Machine-learning estimates for known or invented materials

ML-r2SCAN with HSE06 band edges run on TiS on β-Ga2O3(010) (remark: this method failed a lab check) finished: electron barrier = 0.06 eV
ML-r2SCAN with HSE06 band edges run on AlP (110)–YRh interface (remark: this method failed a lab check) finished: electron barrier = 0.53 eV
ML-r2SCAN with HSE06 band edges run on Si (111)–Hf2Cu interface (remark: this method failed a lab check) finished: electron barrier = 0.31 eV
ML-r2SCAN with HSE06 band edges run on 4H-SiC (000-1)–La4Rh3 interface (remark: this method failed a lab check) finished: electron barrier = 1.87 eV
ML-r2SCAN with HSE06 band edges run on AlN (10-10)–ZrOs interface (remark: this method failed a lab check) finished: electron barrier = 2.45 eV
ML-r2SCAN with HSE06 band edges run on AlAs (001)–Mg2Y interface (remark: this method failed a lab check) finished: electron barrier = 0.47 eV
ML-r2SCAN with HSE06 band edges run on GaN (0001)–Ti2Cu3 interface (remark: this method failed a lab check) finished: electron barrier = 0.61 eV
ML-r2SCAN with HSE06 band edges run on Zr3Si2 on c-BN(001) (remark: this method failed a lab check) finished: electron barrier = 3.09 eV
ML-r2SCAN with HSE06 band edges run on Hf2Ga3 on Si(110), with segregated In (remark: this method failed a lab check) finished: electron barrier = 0.43 eV
ML-r2SCAN with HSE06 band edges run on H-terminated diamond (110)–Mg5Ga2 interface (remark: this method failed a lab check) finished: electron barrier = 4.77 eV
ML-r2SCAN with HSE06 band edges run on Si (001)–V3B2 interface, with interfacial S (remark: this method failed a lab check) finished: electron barrier = 0.41 eV
ML-r2SCAN with HSE06 band edges run on CdSe (000-1)–Ni2In3 interface (remark: this method failed a lab check) finished: electron barrier = 0.07 eV
ML-r2SCAN with HSE06 band edges run on c-BN (001)–AuIn2 interface (remark: this method failed a lab check) finished: electron barrier = 3.13 eV
ML-r2SCAN with HSE06 band edges run on GaAs (110)–BaSi interface (remark: this method failed a lab check) finished: electron barrier = 0.60 eV
ML-r2SCAN with HSE06 band edges run on CaBi2 on diamond(111) (remark: this method failed a lab check) finished: electron barrier = 4.02 eV
ML-r2SCAN with HSE06 band edges run on Ge (001)–AuAl2 interface (remark: this method failed a lab check) finished: electron barrier = 0.67 eV
ML-r2SCAN with HSE06 band edges run on PdSn4 on SiGe(110) (remark: this method failed a lab check) finished: electron barrier = 0.84 eV
ML-r2SCAN with HSE06 band edges run on ZrRu2 on InAs(001) (remark: this method failed a lab check) finished: electron barrier = -0.41 eV
ML-r2SCAN with HSE06 band edges run on ZnTe (110)–Sc5Sn3 interface (remark: this method failed a lab check) finished: electron barrier = 0.76 eV
ML-r2SCAN with HSE06 band edges run on YIn on AlAs(001) (remark: this method failed a lab check) finished: electron barrier = 0.41 eV
ML-r2SCAN with HSE06 band edges run on Ni2B on Si(001) (remark: this method failed a lab check) finished: electron barrier = 0.56 eV
ML-r2SCAN with HSE06 band edges run on AlN (000-1)–MgIn interface (remark: this method failed a lab check) finished: electron barrier = 1.83 eV
ML-r2SCAN with HSE06 band edges run on Er5Si3 on In2AsP(001) (remark: this method failed a lab check; 4f levels left out) finished: electron barrier = -0.25 eV
ML-r2SCAN with HSE06 band edges run on AlAs (001)–Zr2Ga interface (remark: this method failed a lab check) finished: electron barrier = 0.68 eV